Surrogate-model predictions

Q: What does ML-predicted r²SCAN+rVV10 give for the ZnGa<sub>2</sub>S<sub>4</sub> (100) [I-4]/Mg<sub>2</sub>NF (101) [I4<sub>1</sub>/amd] interface?
A: The work of separation is 0.45 J m⁻².

Q: What does ML-predicted r²SCAN+rVV10 give for Fm-3m LaH2(111) on P-31m InSiTe3(0001) (remark: this method failed a lab check: work of separation)?
A: The work of separation is 1.55 J m⁻².